Surrogate-model predictions for materials that may not exist (not first-principles results):

Calculations on Re4PTe8Br2 (001) in P-1, no. 2 with ML-r2SCAN+rVV10 yield an E_vac − E_VBM of 5.50 eV.
With ML-r2SCAN+rVV10, we obtain for CeOBr2 (0001) in P63/mmc, no. 194 an E_vac − E_VBM of 7.40 eV.
With ML-r2SCAN+rVV10, we obtain for Ag2CdTiS4 (001) in I-42m, no. 121 an E_vac − E_VBM of 5.81 eV.
With ML-r2SCAN meta-GGA, we obtain for Cs2Th2SiSe9 (001) in P4/nbm, no. 125 an E_vac − E_VBM of 3.10 eV.
Calculations on Tl2ZrTa2WO11 (100) in C2/c, no. 15 with ML-r2SCAN meta-GGA yield an E_vac − E_VBM of 6.05 eV.
With ML-r2SCAN+rVV10, we obtain for NaGa2PSe2 (001) in I-4m2, no. 119 an E_vac − E_VBM of 2.89 eV.
Calculations on YMg2B2N4Br (0001) in P-3m1, no. 164 with ML-r2SCAN meta-GGA yield an E_vac − E_VBM of 6.59 eV.
Calculations on the (100) surface of AgCuWTe4 in I222 with ML-r2SCAN meta-GGA yield an E_vac − E_VBM of 4.90 eV.